Output of a DFT surrogate for possibly hypothetical materials.

crystal; space group; functional; m_dh* [m_0]
Na4GaSn3CN3; P-1; ML-r2SCAN; 1.55
LiGd4NiO8; Cmmm; ML-r2SCAN+U; 4.9
BeZnCd5HgTe8; P1; ML-r2SCAN+rVV10; 1.06
Li2ZnTiO4; I-4; ML-r2SCAN; 8.0
AlCO2N; C2/c; ML-r2SCAN; 4.3
Sr2Cu2HfSe5; C2/m; ML-r2SCAN; 0.95
MgInTeO4; P4122; ML-r2SCAN+U; 7.8
Mg2ScTaO6; R3; ML-r2SCAN; 7.7
HfZrBi4; C2; ML-r2SCAN+rVV10; 1.35
MnSnF6; R-3; ML-r2SCAN+U; 12.2
Sr6TmSc(BO3)6; R-3; ML-r2SCAN; 16.7
C14I20O6; Cmmm; ML-r2SCAN+rVV10; 3.27
Ba12H12Cl4N2O4; P1; ML-r2SCAN+rVV10; 7.8
C5H8Li2N4; Pnma; ML-r2SCAN+rVV10; 8.9
MgZrMoO6; P42nm; ML-r2SCAN+U; 2.29
BaGdZn2Te3AuS3; Cmcm; ML-r2SCAN+rVV10; 0.86
YMnSbO6; P-31c; ML-r2SCAN; 8.8
Ba2AlSe4; P21/c; ML-r2SCAN+rVV10; 3.49
NaMnVO4; Pnma; ML-r2SCAN+U; 10.7
LiV(PO4)(OH); P-1; ML-r2SCAN+U; 6.5
SiSeF8; P212121; ML-r2SCAN+rVV10; 16.1
Cs3RbH4; P63mc; ML-r2SCAN+rVV10; 1.68
CaScAgS3; C2/c; ML-r2SCAN+rVV10; 0.83
Sn2Co(PO4)2; P21/c; ML-r2SCAN+U; 4.5
YAgSiO4; Imma; ML-r2SCAN; 4.2
LiSrAlF6; P21/c; ML-r2SCAN; 21.8
6H-perovskite Ba3NiRu2O9; -; ML-r2SCAN+U; 8.3
Ba4SiP4; P-1; ML-r2SCAN+rVV10; 2.35
Sr7Zr7S3N12; P-1; ML-r2SCAN; 1.52
H21C19Br2NO; C2/m; ML-r2SCAN+rVV10; 8.6
Rh2S2BrCl; Cm; ML-r2SCAN+rVV10; 2.97
Ra3Mo2O9; R-3m; ML-r2SCAN+U; 7.1